At the ML-HSE06 with spin–orbit coupling level, an InGaAs (12.5% In)/In0.125Al0.75Ga0.125P0.8125Sb0.1875 heterostructure, (110) orientation, at the in-plane lattice constant of GaAs (remark: this method failed a lab check) shows a valence band offset (first layer relative to the second layer) of 0.48 eV.